Estimates from a network trained on simulations for real and hypothetical materials (not simulated directly)

When a carbon-for-nitrogen substitution in cubic GdNb₉Ga₂N₁₈ [Im3̄m] is calculated with ML-r2SCAN with HSE06 band edges (remark: further charges may be stable), the transition level above valence band (+1/0) is 0.58 eV. We ran ML-r2SCAN+rVV10 on orthorhombic Cs₃MgBr₅ [Ibam] and found that its hole mass is 3.9 m_e. When monoclinic BiGa₂AlO₆ [C2/c] is calculated with ML-r2SCAN, the electronic permittivity is 4.04. When non-crystalline Si–Ti–O–N (30.8 at.% Si, 7.7 at.% Ti, 30.8 at.% O and 30.8 at.% N) is calculated with ML-r2SCAN+rVV10 (remark: a learned potential made the glass), the density is 2.96 g/cm³.